Estimates, from a fitted model

For each compound: ML-estimated out-of-plane lattice constant [Å]; ML-estimated formation enthalpy [eV per atom]; ML-estimated point of fusion [kelvin]; ML-estimated volume per atom [Å³]
Al0.95VI0.05 (space group P4/mmm) | 8.44 -0.29 1781 14.9
YbCe2Ge2 (space group P-3m1) | 7.47 -0.9 1639 27
In4C3 (space group R-3m) | 25.67 0.55 1074 16.9
YMn0.1Fe1.9Si2 (space group I4/mmm) | 10.95 -0.62 1785 15.3
Ba2Lu0.9Gd0.1Cu3O6 (space group P4/mmm) | 11.59 -2.2 1707 14.6
In1.2936Ga0.6664Ni3.1Se1.18S0.72 (space group R-3m) | 15.09 -0.43 1110 16.1
Bi2CoO4 (space group P4/ncc) | 6.89 -1.3 1268 15.2
CuH16C8S4Cl (space group I4) | 8.53 -0.08 422 10.8
Sr2Nd2ZnW2O12 (space group R-3m) | 18.29 -2.9 1736 13.0
Cs3K6InAs4 (space group P63/mmc) | 14.88 -0.56 967 37
Ca0.9016Ba0.0784Mn0.992Zn0.022Fe0.006C2O6 (space group R-3c) | 17.94 -2.2 1266 11.2
SrSe3 (space group P-421m) | 4.042 -1.2 1062 26
GdNbGa (space group P4/nmm) | 8.15 -0.48 1723 22
Gd0.04Eu0.96Pd2As2 (space group I4/mmm) | 10.53 -0.9 1501 19.0
Te0.02RuO1.98 (space group P42/mnm) | 3.323 -1.1 1724 10.5
Tb3Fe2O6 (space group P63/m) | 8.21 -3.0 1984 13.1
NdTb (space group R-3m) | 18.77 -0.06 1351 33
K3Cr2Cl9 (space group P63/mmc) | 13.09 -1.8 898 25
LaAgSn (space group P-62m) | 6.45 -0.64 1488 26
Nd3BMoO9 (space group P63) | 5.81 -3.2 1729 13.0
La0.9Nd0.1LuO3 (space group P-3m1) | 9.95 -3.8 2481 14.8
P1.88Mn0.12N (space group P-31m) | 6.96 -0.09 1079 16.5
BaSm2ZnS5 (space group I4/mcm) | 13.54 -2.1 1655 23
SrSi4S4 (space group I4/mcm) | 10.51 -0.9 1249 22